Estimates from a network trained on simulations (not calculations).

We ran ML-r²SCAN+rVV10 on Y₂Th₃Tl₆Te₆Br₇ [P3̄m1, #164] and found that its net magnetic moment is 0.000 μB per atom.